monoclinic ordered Al1.5Ga8.5Ag2Rh3 (Cm, #8) was studied in ML-r²SCAN, where its DOS(E_F) equals 0.292 per eV per atom. Within ML-r²SCAN, orthorhombic OGaGe (Cmmm, #65) is found to have a DOS(E_F) of 0.137 per eV per atom. Within ML-r²SCAN, tetragonal Ba5Ni4Ru (P4/mmm, #123) is found to have a DOS(E_F) of 0.574 per eV per atom. monoclinic Ga3Zn (C2/m, #12) was studied in ML-r²SCAN, where its DOS(E_F) equals 0.307 per eV per atom. Within ML-r²SCAN+rVV10, orthorhombic VPdPt3S7 (Cmcm, #63) is found to have a DOS(E_F) of 0.184 per eV per atom. tetragonal Ba2Pd4AuBi3 (P-4m2, #115) was studied in ML-r²SCAN+rVV10, where its DOS(E_F) equals 0.483 per eV per atom. orthorhombic La2PtSi (Fmmm, #69) was studied in ML-r²SCAN, where its DOS(E_F) equals 0.464 per eV per atom. Within ML-r²SCAN, monoclinic Ti2Co2Si (C2/c, #15) is found to have a DOS(E_F) of 0.79 per eV per atom. Within ML-r²SCAN, trigonal LaRuPt2Ga2 (P-3m1, #164) is found to have a DOS(E_F) of 0.462 per eV per atom. Within ML-r²SCAN+rVV10, tetragonal Y2Hg6Te3Se4 (P-4m2, #115) is found to have a DOS(E_F) of 0.0366 per eV per atom. Within ML-r²SCAN+rVV10, orthorhombic Ba2AlSb2 (Cmc2_1, #36) is found to have a DOS(E_F) of 0.362 per eV per atom. orthorhombic Ho30Pa6Bi9Te11 (Fmmm, #69) was studied in ML-r²SCAN, where its DOS(E_F) equals 0.577 per eV per atom. Within ML-r²SCAN, La4Cu3NiAg4As8 (P-1) is found to have a DOS(E_F) of 0.238 per eV per atom. La9Cd5Ga27Ir7 (Pmma) was studied in ML-r²SCAN, where its DOS(E_F) equals 0.281 per eV per atom. rhombohedral Cs6ScAlIn2Pd9 (R3m, #160) was studied in ML-r²SCAN, where its DOS(E_F) equals 0.380 per eV per atom. Within ML-r²SCAN+rVV10, tetragonal CuSb2 (I4/mmm, #139) is found to have a DOS(E_F) of 0.393 per eV per atom.